{"compound": "Cr3C(001) [Pnma]/Zn3P2(101) [P4_2/nmc] Schottky contact", "method": "ML-r2SCAN+rVV10 with HSE06 band edges", "remark": "this method failed a lab check", "electron barrier [eV]": 0.64}